| Crystal | Space group | Theory | Remark | Result |
|---|---|---|---|---|
| Eu6Mg2Ga4Cu9Pt3 | Fmmm | ML-r²SCAN | - | ε2^inter(1 eV) 38.3 |
| InGaO3(0001) [P63/mmc] covered by PdCoO2(01-12) [R-3m], lattice match 4 | - | ML-r2SCAN+rVV10 with HSE06 band edges | this method failed a lab check | Schottky barrier to the valence band 2.97 eV |